Estimates, from a fitted model

Columns: ML-estimated ΔH_f [eV per atom]; ML-estimated hardness [GPa]; ML-estimated volume per atom [Å³]; ML-estimated bulk modulus K [GPa]; ML-estimated thermal conductivity λ [W/(m K)]
Cs3Ba2I7 = -1.95 0.35 48.2 13.1 0.58
AgBr2 = -0.36 0.45 27.5 23.6 0.56
BeAl2S4 = -1.34 4.8 16.74 94 5.1
Ga3Ni13GeB3 = -0.35 8 10.57 203 17.7
ordered In0.75Ga0.25 = -0.04 0.46 24.4 44.1 60
Cr1.1Se0.94Te1.06 = -0.50 2.5 22.3 45.5 2.74
Tl5O3 = -0.62 1.0 21.6 25.9 1.53
CuCeF6 = -3.09 3.1 14.14 28.8 1.73
LiMnS2 = -1.14 1.9 16.78 50 2.41
SnTe2 = -0.21 0.9 31.5 29.0 1.66
MgH8Br2O4 = -1.25 0.78 11.96 22.9 1.50
Ca2CdN2 = -0.68 5.1 17.10 80 5.1
Fe1.023Sb0.75Bi0.25 = -0.03 3.8 18.63 70 5.6
Ga9Br6Cl14 = -1.27 0.72 29.2 11.9 1.45
CuH6SeO7 (Cc) = -0.95 2.3 9.43 32.9 1.92
Zn2PbO4 = -1.43 5.4 12.26 155 4.27